* Mg4Ti3Zn (space group P4/mmm): ML-r²SCAN RMS Fermi velocity 3.13 ×10⁵ m/s
* CoLa6Ru (space group R-3): ML-r²SCAN RMS Fermi velocity 2.80 ×10⁵ m/s
* CoMnPd (space group Pnma): ML-r²SCAN RMS Fermi velocity 4.14 ×10⁵ m/s
* ScTc8V3WZr3 (space group Cm): ML-r²SCAN RMS Fermi velocity 3.35 ×10⁵ m/s